formula  functional  n-type barrier height [eV]
orthorhombic perovskite-type SrSnO3 (001) with a TiN (001) overlayer  ML-r2SCAN+rVV10 with HSE06 band edges  -0.1
scheelite-type BaWO4 (001) with a Re (0001) overlayer  ML-r2SCAN+rVV10 with HSE06 band edges  1.9
Ta(110) on YVO4(100) (zircon structure)  ML-r2SCAN+rVV10 with HSE06 band edges  0.4
Zn(0001) on KCl(110) (rock salt structure)  ML-r2SCAN+rVV10 with HSE06 band edges  2.8
β-NaFeO2-type MgSiN2 (010) with a Bi (0001) overlayer  ML-r2SCAN+rVV10 with HSE06 band edges  3.1
Bi(0001) on NaTaO3(120) (orthorhombic perovskite structure)  ML-r2SCAN+rVV10 with HSE06 band edges  0.2
Sr-terminated orthorhombic perovskite-type SrSnO3 (010) with a K (110) overlayer  ML-r2SCAN+rVV10 with HSE06 band edges  0.0
ZrO2 (210) (polar orthorhombic hafnia type) with a Bi (0001) overlayer  ML-r2SCAN+rVV10 with HSE06 band edges  2.2